Estimated by a model fitted to DFT

With ML-predicted r2SCAN+rVV10, we obtain for L10 MnPt(001) on a hexagonal MoN(10-10) substrate a work of interfacial separation of 3.8 J/m2.
With ML-predicted r2SCAN+rVV10, we obtain for hexagonal Hf(0001) on a stannite Cu2CdGeTe4(103) substrate (remark: this method failed a lab check: work of separation) a work of interfacial separation of 2.7 J/m2.
Calculations on rhombohedral HgIn(11-20) on a MAX-phase Zr2InN(0001) substrate with ML-predicted r2SCAN+rVV10 yield a work of interfacial separation of 2.9 J/m2.
With ML-predicted r2SCAN+rVV10, we obtain for Pm-3m TbHg(110) on R-3m NiCl2(0001) (remark: this method failed a lab check: work of separation) a work of interfacial separation of 0.9 J/m2.